Learned estimates of DFT results for real and hypothetical materials (not calculations):

We ran ML-r2SCAN on tetragonal CuNb6O4 (I4mm) and found that its min(E_non-FM) − EFM is 0 meV per magnetic atom.

When P63/m Ti3Se4(10-10) on P-1 Ca2V2O7(001) is calculated with ML-r2SCAN+rVV10, the interfacial dipole is -0.22 eV.

When C15F26Br2N2Zn (P1) is calculated with ML-r2SCAN+rVV10 shifted to the HSE06 gap, the birefringence in the long-wavelength limit is 0.145.

We ran ML-r2SCAN on orthorhombic HfRh (Immm) and found that its highest plasma frequency ωp in any direction is 4.73 eV.

We ran ML-r2SCAN+rVV10 on orthorhombic YGd2Te3 (Immm) and found that its ε2 at 1 eV excluding the intraband (Drude) term is 6.9.

We ran ML-r2SCAN on tetragonal Ti2GaMg2 (I4_1/amd) and found that its ħω_p,min is 1.35 eV.

We ran ML-r2SCAN on tetragonal SrZn2P4 (I4/mmm) and found that its visible light transmittance of a 10 nm film is 57.2 %.

When orthorhombic W2MoS6 (Cmcm) is calculated with ML-r2SCAN shifted to the HSE06 gap, the birefringence in the long-wavelength limit is 0.75.